Compound, Symmetry, Case, Functional, Remark, Result
CaB3O4(OH)3·H2O, P21, -, ML-r2SCAN, -, estimated Eg 6.3 eV
amorphous Al70Hf16Mo14 oxide, -, -, ML-r2SCAN, a learned potential made the glass, static relative permittivity 12
amorphous SiO2/HfO2 with an oxide layer of 50% Li and 50% Mg, -, -, ML-r2SCAN, a learned potential made the glass; this method failed a lab check; the HfO2 is largely crystalline, shift in threshold voltage -0.66 V
GaAs channel with an amorphous Sr₀.₇Al₀.₃O₁.₁₅ dielectric, -, -, ML-r²SCAN with hybrid band edges, a learned potential made the glass; this method failed a lab check, conduction band offset ΔEc (positive if lower in the semiconductor) 1.7 eV
Ta₆Al₈Be₁₅, No. 225, -, "ML-r²SCAN, quasi-harmonic to first order", -, direction-averaged linear expansion coefficient αL(300 K) computed with the r2SCAN functional 8 ppm/K
(111̄) K₄Cu₂Te₂S surface, No. 15, -, ML-r2SCAN, -, IP 3.5 eV
LaNd₂Bi₅O₁₂, No. 63, -, ML-r²SCAN+rVV10, -, formation energy from the elements -2.2 eV atom⁻¹
Mn₃Ni₄Al, No. 229, "neutral Mn monovacancy (V_Mn), Mn-rich", ML-r2SCAN, -, defect formation energy 1.7 eV
Mn₃Mo₂Ge₃O₁₂, No. 230, -, ML-HSE06, -, high-frequency dielectric constant ε∞ 4.1
Y2Ge2O7, Fd-3m, (111) surface, ML-r2SCAN, -, IP 6.4 eV
Sm₃O₄F, No. 166, -, ML-r2SCAN, -, electron effective mass 1.1 mₑ
HgZn₂Be₂S₅, No. 13, -, ML-r²SCAN+rVV10, -, rigidity modulus 36 GPa